Output of a DFT surrogate for possibly hypothetical materials.

At the ML-r²SCAN+rVV10 level, orthorhombic Ta4GaBi3O16 [Fdd2] shows a predicted band gap E_g of 3.33 eV.